Estimated by a model fitted to DFT

| Compound | Symmetry | System | Method | Remark | Result |
|---|---|---|---|---|---|
| zincblende aluminum arsenide | - | Zr hopping between interstitial positions, charge state 0 | ML-r2SCAN | - | migration barrier 1.79 eV |
| wurtzite aluminum nitride | - | Ge hopping between interstitial positions, charge state -2 | surrogate r2SCAN | - | migration barrier 1.53 eV |
| β-silicon nitride | - | Ga–Zr defect pair (GaSi–ZrSi) | estimated HSE06 | - | pairing energy for Fermi energy at mid-gap (isolated defects minus complex) -0.03 eV |
| orthorhombic yttrium fluoride | - | Pt hopping between interstitial positions, charge state +2 | ML-estimated r2SCAN | - | migration barrier 1.94 eV |
| β-gallium(III) oxide | #12 | Nb–Sn defect pair (NbGa–SnGa) | ML-estimated HSE06 | shallow levels aren't counted | (2+/+) defect level above the top of the valence band 3.22 eV |
| hexagonal gallium nitride | - | La–Y defect pair (LaGa–YGa) | estimated HSE06 | shallow levels aren't counted | (+/0) defect level above the top of the valence band 0.23 eV |
| fluorite-type calcium fluoride | - | diffusion of the Re(Ca)-Vac(Ca) complex, charge state +3 | ML-predicted HSE06 | - | migration barrier 2.89 eV |
| Cu2O | Pn-3m | Hf on Cu's site next to interstitial O | ML-predicted HSE06 | - | pairing energy for (Hf(Cu)–O(i))⁻ from Hf(Cu)⁺ + O(i)²⁻ (isolated defects minus complex) 1.97 eV |
| zincblende zinc telluride | - | Nb hopping between interstitial positions, charge state +2 | surrogate r2SCAN | - | migration barrier 1.48 eV |
| cubic cerium dioxide | - | Zn–vacancy defect pair (ZnCe–VCe) | ML-estimated HSE06 | shallow levels aren't counted | (-/2-) defect level above the top of the valence band 1.25 eV |
| rhombohedral perovskite LAO | - | Be–N defect pair (BeAl–NO) | ML-HSE06 | - | pairing energy for neutral defects (isolated defects minus complex) 1.28 eV |
| hafnium silicate | #141 | Ga–Mn defect pair (Ga(Si)–Mn(i)) | surrogate HSE06 | - | pairing energy for (Ga(Si)–Mn(i))²⁻ from Ga(Si)⁻ + Mn(i)⁻ (isolated defects minus complex) 0.02 eV |